Machine-learning estimates, not calculations

1. Ce (111) on a rhenium diboride-structured ReB2 (11−20) substrate: ML-estimated r2SCAN+rVV10 (remark: this method has passed no lab check, and failed one on pairs that react) reversible work per unit area to separate the interface into two free surfaces 4.2 J/m^2
2. P2_1/c MoO2 (10-1) grown on P-3m1 CaMg2As2 (0001): ML-estimated r2SCAN+rVV10 (remark: this method failed a lab check: work of separation) work per unit area to separate the interface into two free surfaces 1 J/m^2
3. P6_3/mmc Ti3AlC2 (0001) grown on P6_3/mcm Zr5Ge3 (0001): ML-estimated r2SCAN+rVV10 work per unit area to separate the interface into two free surfaces 3.7 J/m^2
4. Fd-3m Bi2Ru2O7 (111) grown on R-3 MgPSe3 (0001): ML-estimated r2SCAN+rVV10 (remark: this method failed a lab check: work of separation) work per unit area to separate the interface into two free surfaces 0.6 J/m^2
5. Pm-3m YMg (110) grown on P6_3/mmc Ru (10-11): ML-estimated r2SCAN+rVV10 work per unit area to separate the interface into two free surfaces 3.9 J/m^2
6. Pnma HfSi (001) grown on P-3m1 La2O3 (0001): ML-estimated r2SCAN+rVV10 (remark: this method failed a lab check: work of separation) work per unit area to separate the interface into two free surfaces 1.7 J/m^2
7. I4_1md NbP (001) grown on I4/mmm In (001): ML-estimated r2SCAN+rVV10 work per unit area to separate the interface into two free surfaces 3.3 J/m^2
8. R3m CsGeI3 (11-20) grown on Imma NiFe2O4 (100) [spinel (110)]: ML-estimated r2SCAN+rVV10 work per unit area to separate the interface into two free surfaces 0.6 J/m^2